Within ML-r²SCAN, glassy 54Y2O3·23Sc2O3·23Al2O3 (remark: a learned potential made the glass) is found to have a ΔE_f of -3.47 eV atom⁻¹.